Ti2Hf5N8 (#65)
functional: ML-r²SCAN
resistivity at 300 K: 30.4 μΩ cm

Sc2AsTe (P63/mmc)
functional: ML-PBEsol + spin-orbit coupling
resistivity at 300 K: 25.8 μΩ cm

Zn3Hf4BaSi3 (#140)
functional: ML-r²SCAN
resistivity at 300 K: 64 μΩ cm

ZnFeLuSi2 (#119)
functional: ML-r²SCAN
resistivity at 300 K: 32.6 μΩ cm

MgNiGa (P-62m)
functional: ML-r²SCAN
resistivity at 300 K: 15.8 μΩ cm

Mg4Pd4Tb3 (#71)
functional: ML-r²SCAN
resistivity at 300 K: 30.1 μΩ cm

Pd27ZnTi2Hf6 (#217)
functional: ML-r²SCAN
resistivity at 300 K: 25.0 μΩ cm

Np6GeC2N3 (#5)
functional: ML-r²SCAN
resistivity at 300 K: 128 μΩ cm

Ba2Pt (R-3m)
functional: ML-r²SCAN
resistivity at 300 K: 24.7 μΩ cm

LaY9GeBi3Rh26 (#47)
functional: ML-r²SCAN
resistivity at 300 K: 40.3 μΩ cm

Al2ZnGe4Bi2 (#65)
functional: ML-r²SCAN
resistivity at 300 K: 31.9 μΩ cm

HfScAlO3 (P21/c)
functional: ML-r²SCAN
resistivity at 300 K: 37.2 μΩ cm

La3C2 (P-3m1)
functional: ML-GGA-PBEsol
resistivity at 300 K: 92 μΩ cm

YPdAl (Pnma)
functional: ML-r²SCAN
resistivity at 300 K: 34.0 μΩ cm

Zr5Si3O (P63/mcm)
functional: ML-r²SCAN
resistivity at 300 K: 55 μΩ cm

Ca3Fe2Cu2Sn5 (P4mm)
functional: ML-r²SCAN
resistivity at 300 K: 40.9 μΩ cm

Ga6Fe18Si2B (P-3m1)
functional: ML-r²SCAN
resistivity at 300 K: 51 μΩ cm

RuNb3Be16Ti4 (P-43m)
functional: ML-GGA-PBEsol
resistivity at 300 K: 28.9 μΩ cm

Y3Re6Si3CS2 (Cmcm)
functional: ML-r²SCAN
resistivity at 300 K: 86 μΩ cm

Ni5Sc3La2Se5 (#1)
functional: ML-PBEsol + spin-orbit coupling
resistivity at 300 K: 141 μΩ cm

MgIr2Si (#225)
functional: ML-GGA-PBEsol
resistivity at 300 K: 7.9 μΩ cm

Cs4Ta7Se14 (P-4m2)
functional: ML-r²SCAN
resistivity at 300 K: 234 μΩ cm

InZn2Lu (#225)
functional: ML-r²SCAN
resistivity at 300 K: 12.7 μΩ cm

Pt4Se7S (Pa-3)
functional: ML-r²SCAN
resistivity at 300 K: 52 μΩ cm